Machine-learning estimates, not calculations

We ran ML-estimated r2SCAN on the +3 state of Re interstitial in MgO (Fm-3m) (rock-salt) and found that its activation energy for migration is 1.85 eV.

We ran ML-predicted r2SCAN on substitutional Mg on the C sublattice diffusing with a C vacancy in TiC (rock-salt) and found that its kinetic barrier to long-range diffusion is 4.72 eV.

We ran surrogate r2SCAN on Se atom at an interstitial site with charge -2 in wurtzite ZnO and found that its kinetic barrier to long-range diffusion is 1.18 eV.

When Re on interstitial sites in charge state +3 in ZnTe (F-43m) (zinc-blende) is calculated with estimated HSE06, the long-range migration barrier is 1.48 eV.

When interstitial vanadium diffusion in zinc-blende gallium arsenide (q=+1) is calculated with ML-r2SCAN, the migration barrier is 0.9 eV.

We ran ML-estimated HSE06 on mobile interstitial In [+3] in zinc-blende CdTe and found that its migration barrier is 1.03 eV.

When the vanadium–vacancy pair moving on the N sublattice in rock-salt ZrN (Fm-3m) is calculated with surrogate r²SCAN, the migration barrier is 3.7 eV.

We ran ML-estimated r2SCAN on K migration by the interstitial mechanism in SnO2 (P42/mnm) (rutile, charge +1) and found that its rate-limiting migration barrier is 0.5 eV.